Predictions of a model fitted to DFT (not calculations)

Cr3PtGe (chromium platinum germanide) (Pm-3m) by ML-r2SCAN -> bulk modulus K 125 GPa
bilayer of Pd2SbTe2 by ML-r2SCAN+rVV10 (remark: this method failed a lab check) -> ideal work of separation 0.59 J/m2
K6Ir2O9 (potassium iridium oxide) (P2_1/c) by ML-r2SCAN+rVV10 -> shear modulus G 18 GPa
Al2RuO5 (aluminum ruthenium oxide) (P31m) by ML-r2SCAN+U -> shear modulus G 100 GPa
amorphous SiO2/HfO2 stack with an oxide layer whose cations are 50% polonium and 50% dysprosium at a combined areal density of 3.6×10¹⁴ cm⁻² by ML-r2SCAN (remark: a learned potential made the glass; this method failed a lab check; the HfO2 is largely crystalline) -> threshold voltage shift -0.74 V
GaN(0001) with a Ta2Co overlayer by ML-r2SCAN with HSE06 band edges (remark: this method failed a lab check) -> electron injection barrier 0.5 eV
ordered Zr0.25Hf0.75N (R-3m) by ML-r2SCAN -> bulk modulus K 277 GPa
La2PdRh2Si3 (Amm2) by ML-r2SCAN -> predicted E_gap 0.0 eV